# Machine-learning estimates for materials that may not exist (not first-principles results)

[ML-r²SCAN] monoclinic yttrium tantalum oxide Y₆TaO₁₂ [Cm, #8]: predicted Eg = 0.10 eV
[ML-r2SCAN+rVV10 with HSE06 band edges] Au(110) contact to ilmenite-type CaSnO₃(011̄2) (remark: this method failed a lab check): Ec − EF at the interface = 1.81 eV
[ML-HSE] triclinic Mo₆Th₂SrK₂O₂₄ [P1̄, #2]: high-frequency dielectric constant ε∞ = 3.38
[ML-r2SCAN+rVV10] amorphous Al64Bi24Ti12 oxide (remark: a learned potential made the glass): per-atom formation energy = -2.79 eV atom⁻¹